Learned estimates of DFT results.

With ML-r²SCAN+rVV10, we obtain for Pb(111) in contact with CrB-type YSi(010) (remark: this method failed a lab check) an interfacial cleavage energy of 1.3 J/m2.